# Learned estimates of DFT results (not first-principles results)

When Cr in dilute solid solution in bcc copper is calculated with ML-r²SCAN, the ΔH_sol (elemental solute reference) is 0.67 eV.